Estimates for ideal, clean interfaces

[estimated r²SCAN+rVV10] rhombohedral Zr₃O(112̄3)/cubic SrSe(100) junction (remark: this method failed a lab check: work of separation): work of separation = 1.03 J/m2